Surrogate-model predictions

formula & method & remark & work of separation [J/m²] \\
\hline
Rh(111) [Fm$\bar{3}$m]/Na(111) [Im$\bar{3}$m] interface & estimated r2SCAN+rVV10 & - & 1.69 \\
Al(110) [Fm$\bar{3}$m]/LaMg(110) [Pm$\bar{3}$m] interface & estimated r2SCAN+rVV10 & - & 2.27 \\
TiN(100) [Fm$\bar{3}$m]/V$_3$Si(110) [Pm$\bar{3}$n] interface & estimated r2SCAN+rVV10 & - & 3.63 \\
FePd(001) [P4/mmm]/CuInS$_2$(101) [I$\bar{4}$2d] interface & estimated r2SCAN+rVV10 & this method failed a lab check: work of separation & 2.39 \\
Sc(0001) on V-ended V2AlC(0001) (211 MAX structure) & estimated r2SCAN+rVV10 & this method has passed no lab check, and failed one on pairs that react & 3.92 \\
PdGa(100) [P2$_1$3]/Ir(111) [Fm$\bar{3}$m] interface & estimated r2SCAN+rVV10 & - & 3.53 \\
Ga(111) [Cmce]/W$_2$C(101) [Pbcn] interface & estimated r2SCAN+rVV10 & - & 3.45 \\
ThN(100) [Fm$\bar{3}$m]/Cr$_2$O$_3$(0001) [R$\bar{3}$c] interface & estimated r2SCAN+rVV10 & this method failed a lab check: work of separation & 3.61 \\